Surrogate-model predictions

Calculations on the Se_As-V_As pair in zinc-blende GaAs (F-43m) with ML-estimated HSE06 yield a binding energy (positive if they attract) (between neutral defects) of 1.3 eV.
Calculations on Li at an Al site paired with interstitial O in corundum (Al2O3) with surrogate HSE06 yield a fixed-charge binding energy (q = 0) of 2.12 eV.
With ML-predicted HSE06, we obtain for titanium at a silicon site beside carbon at a silicon site in ZrSiO4 (I41/amd) a binding energy, neutral complex from neutral partners of 0.27 eV.
With surrogate HSE06, we obtain for Al substituting for Zr and the Cd_Hf substitutional defect side by side in Hf0.5Zr0.5O2 in hafnia's polar orthorhombic form, with Hf and Zr in alternate (001) planes an energy lowering upon pairing, Al_Zr(+1) + Cd_Hf(0) → Al_Zr–Cd_Hf(+1) of 1.25 eV.
With ML-predicted HSE06, we obtain for a La_Hf substitution next to an extra, interstitial sodium atom in HfO2 (Pca21) a pair binding energy for a Fermi level at the conduction band's bottom of 0.34 eV.
Calculations on interstitial H next to a N_i interstitial in zinc-blende CdTe with surrogate HSE06 yield an energy released by the reaction H_i(+1) + N_i(-1) → H_i–N_i(0) of 1.41 eV.
With ML-estimated HSE06, we obtain for a nearest-neighbor pair of a C_O substitution and carbon replacing an oxygen atom in hexagonal La2O3 an energy released by the reaction C_O(-1) + C_O(0) → C_O–C_O(-1) of 2.71 eV.
Calculations on Te on Ge's site next to interstitial C in diamond-cubic Ge with surrogate HSE06 yield a binding energy, neutral complex from neutral partners of 1.29 eV.